Estimated by a model fitted to DFT

zinc telluride, Hf_i migration, q = +4 by ML-r²SCAN => migration barrier 1.59 eV
calcium fluoride (space group Fm-3m), diffusion of calcium-site scandium via calcium vacancies, fluorite-type, q = -1 by ML-estimated HSE06 => migration barrier 2.43 eV
disilicon dinitride oxide (space group Cmc2_1), C_i migration, orthorhombic, q = +2 by surrogate r²SCAN => migration barrier 1.38 eV
molybdenum, diffusion of molybdenum-site lanthanum via molybdenum vacancies by estimated r²SCAN => migration barrier 1.8 eV
Al2O3 (space group R-3c), Mo migration by the interstitial mechanism, corundum, charge +4 by estimated r²SCAN => migration barrier 4.01 eV
IGZO (space group P2/m), Co_i migration, ordered crystalline, q = 0 by surrogate HSE06 => migration barrier 0.37 eV
tungsten diselenide (space group P6_3/mmc), Pd_i migration, bulk 2H, q = +2 by surrogate r²SCAN => migration barrier 1.11 eV
cobalt disilicide (space group Fm-3m), He_i migration, fluorite-type by estimated r²SCAN => migration barrier 0.33 eV
molybdenum disulfide (space group P6_3/mmc), interstitial vanadium diffusion, bulk 2H, q = +1 by ML-r²SCAN => migration barrier 1.16 eV
scandium oxide (space group Ia-3), Fe_i migration, bixbyite, q = +1 by ML-HSE06 => migration barrier 1.1 eV
zinc selenide, In_i migration, q = +1 by surrogate HSE06 => migration barrier 0.94 eV